Properties predicted by machine learning for possibly hypothetical materials (not simulated directly):

[ML-r2SCAN+D4] La9Zn2In15Pd10 (space group P4/mmm): bulk modulus B = 79 GPa
[ML-DD-RSH-CAM] BaCu2SnS4 (CBTS) (space group P3121), H_{S} (remark: further charges may be stable): acceptor level (0/-) above E_v = 1.60 eV
[ML-r2SCAN meta-GGA] Li3BO3 (lithium orthoborate) (space group R-3c): clamped-ion dielectric permittivity ε(∞) = 2.50
[an ML model of a dielectric-dependent hybrid+SOC] lanthanum aluminate/K0.5Ag0.5TaO3 heterojunction, pseudomorphic on SrTiO3(001) (remark: this method failed a lab check): conduction band offset E_c(K0.5Ag0.5TaO3) − E_c(LaAlO3) = -1.67 eV
[ML-r2SCAN meta-GGA] SrTi/a-ZrO2 (remark: a learned potential made the glass; this method failed a lab check): gate electrode EWF = 3.56 eV
[ML-r2SCAN+rVV10] Im-3m Fe(111) on P21/m ZrS3(001) (remark: this method failed a lab check): W_sep = 2.32 J/m^2
[ML-HSE06+SOC] gallium arsenide/In0.5625Ga0.4375As0.875P0.125 heterojunction, pseudomorphic on GaAs(110) (remark: this method failed a lab check): conduction band offset E_c(In0.5625Ga0.4375As0.875P0.125) − E_c(GaAs) = -0.27 eV
[ML-r2SCAN0] Cu2SO4 (copper(I) sulfate) (space group C2/c): static dielectric constant κ = 5.87
[ML-r2SCAN meta-GGA] Co3NiAlSi3 (space group I4mm): modulus of elasticity in shear = 109 GPa
[ML-r2SCAN+rVV10] monolayer platinum diselenide/cadmium(10-10): unrelaxed work of separation W_sep = 0.50 J/m^2
[ML-HSE06+SOC] ZnCdSe (Zn content 25%)/InGaAs (In content 56.25%) heterojunction, pseudomorphic on InP(001) (remark: this method failed a lab check): valence band offset E_v(Zn0.25Cd0.75Se) − E_v(In0.5625Ga0.4375As) = -0.77 eV
[ML-r2SCAN meta-GGA] Ni2Ir2Pt (space group I4/mmm), (110) surface: γ_surf = 2.22 J/m^2